Estimates for ideal, clean interfaces

| formula | method | remark | result |
|---|---|---|---|
| hexagonal Zn(0001) on a hcp Tl(10-10) substrate | ML-estimated r2SCAN+rVV10 | - | work of separation (WoS) 0.88 J/m^2 |
| hexagonal NbB2(0001) on a rhombohedral RbDyO2(10-11) substrate | ML-estimated r2SCAN+rVV10 | this method failed a lab check: work of separation | work of separation (WoS) 0.71 J/m^2 |
| rhombohedral Bi(0001) on a hexagonal LaBr3(10-10) substrate | ML-estimated r2SCAN+rVV10 | this method failed a lab check: work of separation | work of separation (WoS) 0.34 J/m^2 |
| Fd-3m Bi2Ir2O7(110) on R-3m SrZrN2(10-14) | ML-estimated r2SCAN+rVV10 | this method failed a lab check: work of separation | work of separation (WoS) 2.56 J/m^2 |
| orthorhombic Pd7Se4(010) on a rhombohedral RbTmS2(0001) substrate | ML-estimated r2SCAN+rVV10 | this method failed a lab check: work of separation | work of separation (WoS) 0.44 J/m^2 |
| Cmcm ScGe2(021) on C2/m Al2O3(100) | ML-estimated r2SCAN+rVV10 | this method failed a lab check: work of separation | work of separation (WoS) 0.34 J/m^2 |
| R-3m Bi(0001) on P4/mmm CoPt(101) | ML-estimated r2SCAN+rVV10 | - | work of separation (WoS) 1.35 J/m^2 |
| bcc Mo(111) on a rhombohedral ZnGeO3(0001) substrate | ML-estimated r2SCAN+rVV10 | this method failed a lab check: work of separation | work of separation (WoS) 2.02 J/m^2 |
| Ce(001) on Ta3N5(110) (pseudobrookite structure) | ML-estimated r2SCAN+rVV10 | this method failed its lab check | interfacial cleavage energy 2.47 J/m^2 |
| tetragonal CuAl2(101) on a hexagonal Pt2Ge(10-10) substrate | ML-estimated r2SCAN+rVV10 | - | work of separation (WoS) 3.47 J/m^2 |
| orthorhombic Sc2S3(001) on a rhombohedral CaCN2(01-12) substrate | ML-estimated r2SCAN+rVV10 | - | work of separation (WoS) 1.16 J/m^2 |
| P4/mmm FePt(101) on P63/mmc Ti(10-10) | ML-estimated r2SCAN+rVV10 | - | work of separation (WoS) 4.93 J/m^2 |